Output of a DFT surrogate for possibly hypothetical materials

In2O(TeO3)2 (No. 15) was studied in ML-r2SCAN, where its electron band mass equals 1.33 m₀.
Within ML-r2SCAN, Sr3Si4As6 (No. 18) is found to have an electron band mass of 0.42 m₀.